RaSiO3 [P-1], (100) surface, from the bulk band edges
functional: ML-HSE06 hybrid DFT
ionization potential (IP): 6.60 eV